Estimates, from a fitted model

Each compound, then its ML-estimated compressional wave velocity [km/s]
Al$_{2}$GeO$_{5}$ | 8
Eu$_{0.75}$Sr$_{0.25}$Fe$_{2}$As$_{2}$Sn$_{0.015}$ | 4.0
Mg$_{1.8}$Cd$_{0.2}$Si$_{0.44}$Sn$_{0.55}$Sb$_{0.01}$ | 5.4
yttrium silver selenide (YAgSe$_{2}$) | 3.8
zinc niobium nickel silicide (ZnNbNi$_{2}$Si$_{2}$) (F-43m) | 6.5
Ga-Mg compound Ga$_{0.15}$Mg$_{0.85}$ | 5.3
Er-Cr compound ErCr$_{2}$ | 4.1
Fe$_{0.945}$Sb$_{0.105}$Te | 3.1
Rh4Au4.13Sn7.87 | 3.9
chromium cobalt antimonide (CrCoSb) | 5.0
vanadium iron boride (V$_{2}$FeB$_{2}$) (P4/mbm) | 9
Ti-Ru-Fe compound TiRuFe | 6.0
vanadium digermanide (VGe$_{2}$) (Fddd) | 5.9
Zn$_{0.74}$Fe$_{0.171}$Co$_{0.009}$Mg$_{0.08}$Al$_{1.99}$O$_{4}$ | 9
Li-Nd-Gd compound LiNdGd | 2.9
strontium tin nitride (SrSnN$_{2}$) | 5.9